{"compound": "SeSn3Zr5", "space_group": "R3m", "method": "ML-DFT (r2SCAN)", "formation energy [eV/atom]": -0.82}
{"compound": "ordered K0.5Rb0.5Mg0.5Zn0.5Cl3", "space_group": "P63/mmc", "system": "calculated at 300 K", "method": "ML-r²SCAN+U+rVV10", "isotopically pure lattice thermal conductivity [W/(m K)]": 0.70}
{"compound": "amorphous arsenic-tellurium (29 at.% As and 71 at.% Te)", "method": "ML-hybrid DFT (HSE06)", "remark": "a learned potential made the glass", "predicted gap without tail states [eV]": 1.24}
{"compound": "HfSiS(001)/MgAl2O4(100)", "method": "ML-r²SCAN+rVV10", "remark": "this method failed a lab check", "work of separation [J/m²]": 1.20}
{"compound": "Rh3GaB", "space_group": "P63/mmc", "method": "ML-DFT (r2SCAN)", "plasma frequency [eV]": 3.82}
{"compound": "film of TaNi on a-Al2O3, with 7 O/nm² at the interface", "method": "ML-DFT (r2SCAN)", "remark": "a learned potential made the glass", "unrelaxed work of separation [J/m²]": 2.20}
{"compound": "CsLi2Sb", "space_group": "Fm-3m", "method": "ML-r²SCAN+rVV10", "shear modulus [GPa]": 12.6}
{"compound": "monolayer BiOI on Ag(110)", "method": "ML-r²SCAN+rVV10", "unrelaxed work of separation [J/m²]": 0.52}
{"compound": "K3LiAg2Mo2Br12", "space_group": "P21", "method": "ML-r²SCAN+U+rVV10", "mean electron effective mass [m_e]": 3.2}
{"compound": "UAg2SeSO8", "space_group": "P-1", "method": "ML-DFT (r2SCAN)", "shear modulus [GPa]": 14.1}
{"compound": "Be5N4Ti", "space_group": "Pnnm", "method": "ML-DFT (r2SCAN)", "predicted band gap [eV]": 1.06}
{"compound": "Cd3ZnTe4", "space_group": "I-42m", "system": "Cd vacancy, in the growth that favours it most", "method": "ML-r²SCAN+rVV10 with HSE06 band edges", "remark": "further charges may be stable", "formation energy with Fermi level in mid gap [eV]": 0.96}
{"compound": "a-Si19Al14.9Sc3.4O57N5.6", "method": "ML-DFT (r2SCAN)", "remark": "a learned potential made the glass", "formation energy [eV/atom]": -2.86}
{"compound": "NiBi2Te6Pb", "space_group": "P-3m1", "method": "ML-r²SCAN+rVV10", "formation energy [eV/atom]": -0.16}
{"compound": "La3Lu on amorphous ZrO2", "method": "ML-DFT (r2SCAN)", "remark": "a learned potential made the glass; this method failed a lab check", "effective work function [eV]": 3.59}
{"compound": "CsBa2PaS5", "space_group": "Immm", "system": "Sr on Cs's site, in the growth that favours it most", "method": "ML-r²SCAN+rVV10 with HSE06 band edges", "remark": "further charges may be stable", "formation energy with Fermi level in mid gap [eV]": 0.34}
{"compound": "amorphous Ta65Si35 oxide", "method": "ML-hybrid DFT (HSE06)", "remark": "a learned potential made the glass", "predicted gap with tail states [eV]": 4.89}
{"compound": "interface of In0.375Ga0.625As0.875Sb0.125 with Ga0.625In0.375P grown on AlAs0.9375P0.0625(110)", "method": "ML-HSE06 with spin–orbit coupling", "remark": "this method failed a lab check", "hole barrier from the first layer into the second [eV]": 0.86}
{"compound": "amorphous Cr77Zn23 oxynitride with 18% N", "method": "ML-r²SCAN+rVV10", "remark": "a learned potential made the glass", "Young's modulus [GPa]": 93}
{"compound": "KPd9ReSr", "space_group": "P-3", "method": "ML-hybrid DFT (HSE06)", "predicted band gap [eV]": 0.00}
{"compound": "AlInGa5ReSiRu2", "space_group": "Pnnm", "method": "ML-DFT (r2SCAN)", "mean lattice thermal conductivity with one isotope of each element at 300 K by the Boltzmann equation in r2SCAN [W/(m K)]": 2.77}
{"compound": "ThCu2Ga2", "space_group": "P4/nmm", "system": "(001) surface", "method": "ML-RPBE", "adsorption energy of OH by RPBE [eV]": -1.50}
{"compound": "CoSi2 on GaN(10-10)", "method": "ML-r²SCAN with HSE06 band edges", "remark": "this method failed a lab check", "electron barrier [eV]": 0.76}
{"compound": "Sm2NiO4", "space_group": "Cmce", "system": "(110) surface", "method": "ML-r²SCAN+U", "surface energy [J/m2]": 1.34}
{"compound": "F2Sn", "space_group": "P42/mnm", "method": "ML-r²SCAN+U", "shear modulus [GPa]": 9.3}
{"compound": "HfO4SeY2", "space_group": "P21/c", "method": "ML-r²SCAN+rVV10, averaged at 300 K", "mean hole mass [mₑ]": 0.89}
{"compound": "Ce2Cu2O2SeTe", "space_group": "P63mc", "system": "calculated at 300 K", "method": "ML-DFT (r2SCAN)", "isotopically pure lattice thermal conductivity [W/(m K)]": 1.64}
{"compound": "B10Hf4KO2Sc2", "space_group": "P-3m1", "method": "ML-DFT (r2SCAN)", "phonon-limited resistivity at 300 K [μΩ cm]": 19.2}
{"compound": "Ce3Al9CoB3C7", "space_group": "Imm2", "system": "neutral Ce vacancy, Ce-rich", "method": "ML-DFT (r2SCAN)", "formation energy [eV]": 4.36}
{"compound": "In0.625Ga0.375As0.1875P0.8125/In0.5625Al0.4375As on InP(001)", "method": "ML-HSE06 with spin–orbit coupling", "remark": "this method failed a lab check", "hole barrier from the first layer into the second [eV]": -0.02}
{"compound": "C7H14Br2O3", "space_group": "Pmn21", "method": "ML-HSE06 with spin-orbit coupling", "predicted band gap [eV]": 5.82}
{"compound": "S dissolved in Au at 500 K", "method": "ML-DFT (r2SCAN)", "free energy of segregation to grain boundaries [eV]": -0.69}